{"formula": "Y7Hf2B5Ru", "sg": "I4mm, no. 107", "xc": "ML-DFT-r2SCAN", "crystal binding energy relative to isolated atoms [eV per atom]": 5.6}